ML-r2SCAN+rVV10 with HSE06 band edges gives Tb at the Sc position in triclinic ScSbSe3S (space group P-1) (Δμ at the growth limit of lowest defect ΔHf) (remark: further charges may be stable) a defect formation energy with EF halfway between the VBM and CBM of 0.35 eV.
ML-r2SCAN with HSE06 band edges gives a Rb self-interstitial in orthorhombic rubidium magnesium phosphate (space group Pna2_1) (Δμ at the growth limit of lowest defect ΔHf) (remark: further charges may be stable) a defect formation energy with EF halfway between the VBM and CBM of 0.08 eV.
ML-r2SCAN with HSE06 band edges gives S on Mg's site in Tb2MgS4 (space group I-42d) (in the growth that favours it most) (remark: further charges may be stable) a defect formation energy with EF halfway between the VBM and CBM of 1.21 eV.
ML-r2SCAN with HSE06 band edges predicts that In at the Cd position in tetragonal copper cadmium germanium selenide (space group I-42m) (Δμ at the growth limit of lowest defect ΔHf) (remark: further charges may be stable) has a defect formation energy with EF halfway between the VBM and CBM of 0.20 eV.
ML-r2SCAN with HSE06 band edges predicts that S on Li's site in Li2MnSnS4 (space group Pc) (in the growth that favours it most) (remark: further charges may be stable) has a defect formation energy with EF halfway between the VBM and CBM of 1.76 eV.
ML-r2SCAN with HSE06 band edges predicts that H at the O position in rhombohedral BiSc(BO3)2 (space group R-3) (Δμ at the growth limit of lowest defect ΔHf) (remark: further charges may be stable) has a defect formation energy with EF halfway between the VBM and CBM of 1.64 eV.
ML-r2SCAN+rVV10 with HSE06 band edges predicts that F at the Te position in orthorhombic HgCd2Te3 (space group Cmc2_1) (Δμ at the growth limit of lowest defect ΔHf) (remark: further charges may be stable) has a defect formation energy with EF halfway between the VBM and CBM of 1.26 eV.
ML-r2SCAN with HSE06 band edges predicts that Hg at the In position in orthorhombic indium titanate (space group Pnma) (Δμ at the growth limit of lowest defect ΔHf) (remark: further charges may be stable) has a defect formation energy with EF halfway between the VBM and CBM of 1.76 eV.